Rough figures, taken from calculations and perturbed at random.

Entry for Al- or Ga-site B at the Al0.25Ga0.75N-on-GaN(0001) interface (0.71 x 10^14 cm^-2): approximate r²SCAN segregation energy (from the interior of Al0.25Ga0.75N) = about 0.0 eV.
Question: For Al- or In-site Sc at the In0.5Al0.5As-on-InP(001) interface (1.43 x 10^14 cm^-2), what is the segregation energy (from the interior of In0.5Al0.5As) in approximate r²SCAN? Answer: about -0.13 eV.
What does approximate r²SCAN give for the segregation energy (from the interior of Si) of S_Ge or S_Si at the Si0.75Ge0.25/Si(001) interface (0.84 x 10^14 cm^-2) (remark: the alloy is an ordered stand-in)? -0.10 eV.
At the approximate HSE level, the segregation energy (from the interior of AlN) for Al- or Ga-site In at the AlN-on-GaN(0001) interface (2.85 x 10^14 cm^-2) is -0.01 eV.
The predicted segregation energy (from the interior of In0.5Ga0.5As) for interstitial Cu at the In0.5Ga0.5As/InP(001) interface (1.43 x 10^14 cm^-2), using approximate r²SCAN, is 0.00 eV.
